Machine-learning estimates, not calculations

compound	method	remark	work of separation [J/m²]
fcc Ni (111) grown on cubic TiRu (100)	ML-predicted r2SCAN+rVV10	-	5.08
hexagonal TaB2 (10-11) grown on orthorhombic MgB4 (100)	ML-predicted r2SCAN+rVV10	this method failed a lab check: work of separation	1.74
cubic MgAu (100) grown on orthorhombic Nb3B4 (001)	ML-predicted r2SCAN+rVV10	-	3.63
zircon-type HfSiO4 (110) grown on tetragonal RbN3 (112)	ML-predicted r2SCAN+rVV10	-	0.62